Calculated results with some random noise added

ZrO2 [P21/c], vacancy-assisted Cl on O sites (with V_O), q = +1, monoclinic by approximate HSE06 (remark: At the highest saddle the closed shell isn't the lowest electronic state) -> diffusion barrier (within the (1 0 0) plane) 2.15 eV
cubic Y2O3 [Ia-3], Ca on Y's site next to Hf on Y's site by approximate HSE06 (remark: the host may rearrange around Ca_Y(+1)) -> binding energy (positive if they attract) (Fermi level at the host's own trapped hole's level) -0.07 eV
crystalline InGaZnO4, with Ga and Zn ordered in rows, vacant Zn site and a vacancy left by a missing O atom on neighbouring sites by approximate HSE06 -> ε(+1/0) referenced to the valence band edge 0.92 eV
wurtzite AlN, Ge_Al-S_N complex by approximate HSE06 -> binding energy for Ge_Al(+1) + S_N(+1) → Ge_Al–S_N(+2) -0.7 eV
polar orthorhombic HfO2, complex of titanium at a hafnium site and a V_Hf vacancy by approximate HSE06 (remark: Ti_Hf–v_Hf(+2) can rearrange into a lower defect; the host may rearrange around Ti_Hf–v_Hf(+2); the host may rearrange around Ti_Hf–v_Hf(0); Ti_Hf–v_Hf can rearrange into a lower defect) -> transition level above valence band (+2/0) 0.94 eV
silicon, substitutional Al on the Si sublattice paired with substitutional Sn on the Si sublattice by approximate HSE06 (remark: Al_Si–Sn_Si(0) may not be converged) -> neutral binding energy 0.01 eV
hafnon (HfSiO4), Ti on Hf's site next to Y on Hf's site by approximate HSE06 -> transition level above valence band (+1/0) 0.54 eV
MoS2 [P63/mmc], interstitial Na diffusion, bulk 2H, charge +1 by approximate r2SCAN (remark: r2SCAN's barrier changed by -0.16 eV from the smaller supercell to the larger, so it may not be converged in the cell's size) -> long-range migration barrier (within the (0 0 1) plane) 1.5 eV